Approximate values from a learned model for possibly hypothetical materials (not first-principles results)

With ML-r2SCAN+rVV10, we obtain for PbGaTe₄ (I4̄) an ωp of 2.8 eV.
With ML-r²SCAN, we obtain for Al₄Cu₃ZnY₂ (P4̄m2) an ωp of 5.6 eV.
Calculations on SrSi5 (P6/mmm) with ML-r²SCAN yield an ωp of 6.3 eV.
With ML-r2SCAN+U, we obtain for PtNi₃O₆ (R3) an ωp of 1.3 eV.
Calculations on ZnCeGe (P6₃mc) with ML-r²SCAN yield an ωp of 1.2 eV.
Calculations on Bi₂Ag₂Sc₃Th₅Sb₂ (P6₃mc) with ML-r²SCAN yield an ωp of 2.0 eV.
With ML-r²SCAN, we obtain for CuAc₄Se₃ (I4/mmm) an ωp of 2.6 eV.
Calculations on Cu₄RhMg (F4̄3m) with ML-r²SCAN yield an ωp of 4.8 eV.
Calculations on PdIr₁₀BiFe₂In₆ (R3m) with ML-r²SCAN yield an ωp of 3.2 eV.
With ML-r²SCAN, we obtain for Pd3Pt2Ga (Cmmm) an ωp of 4.9 eV.
Calculations on PtCa₂As₂ (P6₃/mmc) with ML-r²SCAN yield an ωp of 3.3 eV.
With ML-r2SCAN+rVV10, we obtain for Bi₁₄Ni₇CuAl₂ (P6̄2m) an ωp of 3.7 eV.